Machine-learning estimates, not calculations

hexagonal SrPd₅(101̄0)/cubic TmMg(100) interface
functional: ML-estimated r2SCAN+rVV10
interfacial work of separation: 4.33 J/m²